Estimates, from a fitted model

compound | ML-estimated fundamental gap [eV]
Mn2TeO = 1.8
CsZrAgTe3 = 0.53
MnSbTe3 = 0.32
Gd2FeScO6 = 2.6
Nb2Se11Cu3As = 1.1
In0.9Ga0.1As (F-43m) = 0.49
PrTaO4 = 4.4
SeI = 1.7
BaBeFSe = 3.6
Rb6Sr3MnSe7 = 2.6
In3AgSnS7 = 1.8
Gd2W0.03Mo2.97O12 = 3.8
NaB3As2Se10 = 2.1
Al2FeS4 = 1.9
SrZnAs2O7 = 4.5
Li4Y2C5O15 = 6.8
AgBe2BS3F2 = 3.8
Al5AgSe8 (P-42m) = 2.7
K2In2Fe2Se3Br8 = 2.0
CuSbPbSe2.7S0.3 = 0.9
FeTeAgO = 0.39
Sn0.91Sb0.1In0.01Ga0.01Te = 0.31
KTi2Bi0.92Al0.08O6 = 3.4
Fe0.31Zn0.69O (Fm-3m) = 2.5